ML estimates for real and hypothetical materials (not calculations)

Task: estimate the ML-r2SCAN result for cubic Cr₂Co₂Ni₄B (chromium cobalt nickel boride) (Fm3̄m).
Answer: Re εr at 633 nm wavelength -4.6

Task: estimate the ML-r2SCAN+rVV10 result for monoclinic Sc₄RhTe₂O (P2/m).
Answer: Re εr at 633 nm wavelength 8.2

Task: estimate the ML-r2SCAN result for tetragonal intermetallic LaInAg₂ (P4₂mc).
Answer: Re εr at 633 nm wavelength -7.0

Task: estimate the ML-r2SCAN result for monoclinic intermetallic SrV₂Au₂ (Pm).
Answer: Re εr at 633 nm wavelength 2.8

Q: What does ML-r2SCAN give for CoRuSn4 (I422)?
A: The Re εr at 633 nm wavelength is 8.3.

Q: What does ML-r2SCAN give for cubic intermetallic NbFeNiGa (F4̄3m)?
A: The Re εr at 633 nm wavelength is 12.9.

Q: What does ML-r2SCAN give for monoclinic intermetallic TaRh₂Ti₆ (C2/m)?
A: The Re εr at 633 nm wavelength is -3.6.

Q: What does ML-r2SCAN give for La21ZrScAl7As29 (C2221)?
A: The Re εr at 633 nm wavelength is 11.1.

Task: estimate the ML-r2SCAN result for monoclinic intermetallic TaNi₄Pd (Cm).
Answer: Re εr at 633 nm wavelength -1.5

Q: What does ML-r2SCAN give for orthorhombic intermetallic Sr₂Pd₃Au₂ (Cmmm)?
A: The Re εr at 633 nm wavelength is -0.7.

Q: What does ML-r2SCAN give for Mg6Bi2N (Fm-3m)?
A: The Re εr at 633 nm wavelength is 8.3.

Task: estimate the ML-r2SCAN result for orthorhombic TiTaP₃ (titanium tantalum phosphide) (Cmcm).
Answer: Re εr at 633 nm wavelength 10.4